Approximate values from a learned model for possibly hypothetical materials (not calculations).

When SnIr2O7 in Immm is calculated with ML-r²SCAN+rVV10, the heat of formation is -1.04 eV/atom.